Output of a DFT surrogate for materials that may not exist

compound; method; remark; electron barrier [eV]
1L SnS supported on Al (111); ML-r2SCAN+rVV10 with HSE06 band edges; this method failed a lab check; 0.84
monolayer InSe on Bi(01-12); ML-r2SCAN+rVV10 with HSE06 band edges; this method failed a lab check; 0.22
monolayer InSe on MoSi2(110); ML-r2SCAN+rVV10 with HSE06 band edges; this method failed a lab check; 0.24
1L Bi₂Te₃ supported on Pt (110); ML-r2SCAN+rVV10 with HSE06 band edges; this method failed a lab check; -0.45
1L PdSe₂ supported on In (001); ML-r2SCAN+rVV10 with HSE06 band edges; this method failed a lab check; 0.65
1L InSe supported on Tl (0001); ML-r2SCAN+rVV10 with HSE06 band edges; this method failed a lab check; 0.04
monolayer WSSe (S side down) on HfSiS; ML-r2SCAN+rVV10 with HSE06 band edges; this method failed a lab check; 0.79
1L ZrSe₂ supported on 1T-TaSe₂; ML-r2SCAN+rVV10 with HSE06 band edges; this method failed a lab check; 0.26
1L MoSe₂ supported on Mo (110); ML-r2SCAN+rVV10 with HSE06 band edges; this method failed a lab check; 0.76
monolayer SnSe2 on Al(100); ML-r2SCAN+rVV10 with HSE06 band edges; this method failed a lab check; 0.29
1L Bi₂Se₃ supported on ZrC (100); ML-r2SCAN+rVV10 with HSE06 band edges; this method failed a lab check; -0.85
monolayer GeSe on Pd(110); ML-r2SCAN+rVV10 with HSE06 band edges; this method failed a lab check; 1.00
monolayer Bi2Te3 on Cd(0001); ML-r2SCAN+rVV10 with HSE06 band edges; this method failed a lab check; -0.80
1L ZrNCl supported on Pt (111); ML-r2SCAN+rVV10 with HSE06 band edges; this method failed a lab check; 0.64
1L GaS supported on HfSiS; ML-r2SCAN+rVV10 with HSE06 band edges; this method failed a lab check; 1.19
1L ZrS₂ supported on Mo (110); ML-r2SCAN+rVV10 with HSE06 band edges; this method failed a lab check; 0.55
1L GaSe supported on TaC (100); ML-r2SCAN+rVV10 with HSE06 band edges; this method failed a lab check; 0.38
1L HfS₂ supported on Sb (0001); ML-r2SCAN+rVV10 with HSE06 band edges; this method failed a lab check; 0.24
1L MoTe₂ supported on Ti (101̄1); ML-r2SCAN+rVV10 with HSE06 band edges; this method failed a lab check; 0.67
1L MoSe₂ supported on Bi (011̄2); ML-r2SCAN+rVV10 with HSE06 band edges; this method failed a lab check; 0.55
1L ZrSe₂ supported on NbS₂; ML-r2SCAN+rVV10 with HSE06 band edges; this method failed a lab check; 1.05
1L SnS₂ supported on ZrC (100); ML-r2SCAN+rVV10 with HSE06 band edges; this method failed a lab check; 0.14
1L BiOBr supported on CuZn (110); ML-r2SCAN+rVV10 with HSE06 band edges; this method failed a lab check; -0.25
1L WS₂ supported on graphite; ML-r2SCAN+rVV10 with HSE06 band edges; this method failed a lab check; 0.71